A fitted model's guesses for possibly hypothetical materials

Ni9GaCu2 (space group Pm); ML-DFT-r2SCAN; 400–700 nm absorption cross section per volume of a sphere in water in the small-particle limit: 18 μm²/μm³
NiCoIrSn (space group F-43m, no. 216); ML-DFT-r2SCAN; R(550 nm): 54 %